Values estimated by a neural network for known or invented materials (not calculations)

With ML-r²SCAN, we obtain for Ti2PdIn2 (space group C2/c) a bulk-to-shear modulus ratio of 2.66. With ML-r²SCAN, we obtain for Zn5Pd4In (space group P4/mmm) a bulk-to-shear modulus ratio of 3.90.